Approximate values: calculated results with some random noise added.

Q: What is the approximate HSE06 (2-/3-) charge transition level below the CBM for a Zn vacancy neighboring an Ag atom occupying a Zn lattice site (VZn–AgZn) in wurtzite OZn (P63mc, #186)? A: about 0.4 eV.
Modelling a Li atom occupying a Ga lattice site neighboring an Al atom occupying a Ga lattice site (LiGa–AlGa) in β-Ga2O3 (C2/m, #12) with approximate r²SCAN, one finds that the (1-/2-) charge transition level above the VBM is about 0.8 eV.
The Eb (C_O (q = +1) + C_O (q = +3) → (C_O-C_O) (q = +4), positive means attraction) that approximate HSE06 assigns to a C atom occupying an O lattice site neighboring a C atom occupying an O lattice site (CO–CO) in monoclinic HfO2 (P21/c, #14) (remark: C_O–C_O(+4) has rearranged away from the named sites; a level of C_O–C_O may be missing) is 4.1 eV.
In this work, the Eb (Nb_Hf (q = 0) + V_O (q = +1) → (Nb_Hf-V_O) (q = +1), positive means attraction) for an O vacancy neighboring a Nb atom occupying a Hf lattice site (VO–NbHf) in monoclinic HfO2 at the approximate PBE0 level is 0.29 eV.
Within approximate HSE06, the Eb (Be_Al (q = -1) + Li_Al (q = -1) → (Be_Al-Li_Al) (q = -2), positive means attraction) for Be on Al's site next to Li on Al's site in wurtzite AlN (P63mc) comes to -0.34 eV.
In the approximate r2SCAN+rVV10 description of F-43m InP(110) on I-42d ZnGeAs2(101), the interfacial work of separation is 0.79 J/m2.
For Mg on Hf's site next to N on O's site in monoclinic HfO2 (P21/c), approximate HSE06 gives the metastable (1-/2-) charge transition level above the VBM as 2.78 eV.
For reference, the approximate PBE0 (3+/1-) charge transition level above the VBM for a N atom occupying an O lattice site neighboring a Li atom occupying a Zn lattice site (NO–LiZn) in GaInO4Zn (P2/m, #10, ordered alloy structure) is 2.1 eV.
Going by approximate r²SCAN, the binding energy between a solute atom and a vacancy (positive if favourable) for the Pt–vacancy pair moving on the Nb sublattice in Nb (Im-3m, #229, bcc) should be about 0.29 eV.
In the case of Cl hopping between interstitial positions in SeZn (F-43m, #216, zinc-blende, q=-1), the migration barrier for 3D percolation from approximate HSE06 is about 0.86 eV.
For the conduction band discontinuity ΔEc (positive if higher in MoTeS) of MoTeS/PtSSe bilayer, approximate r2SCAN+rVV10 with HSE06 band edges yields -0.79 eV.
Entry for a S atom occupying an O lattice site neighboring a Nb atom occupying a Hf lattice site (SO–NbHf) in baddeleyite-type HfO2 (remark: a level of Nb_Hf–S_O may be missing): approximate HSE06 Eb (Nb_Hf (q = +1) + S_O (q = +2) → (Nb_Hf-S_O) (q = +3), positive means attraction) = about -0.6 eV.
Note that the approximate HSE06 migration energy barrier along the [0 0 1] direction for Cu hopping between interstitial positions in O4SiZr (I41/amd, #141, zircon-type, q=+1) is about 0.33 eV.
The approximate r²SCAN prediction for the highest saddle-point energy for solute jumps of the As–vacancy pair moving on the Si sublattice in CSi (F-43m, #216, 3C, q=0, unpaired electrons: 1) is 4.05 eV.
